{"compound": "potassium thallium chloride KTl₂Cl₃", "space_group": "#71", "method": "ML-r2SCAN+rVV10", "enthalpy of formation [eV per atom]": -1.55}
{"compound": "RbVSO6", "space_group": "Ima2", "system": "neutral O vacancy, O-rich", "method": "ML-r2SCAN meta-GGA", "formation energy [eV]": 1.26}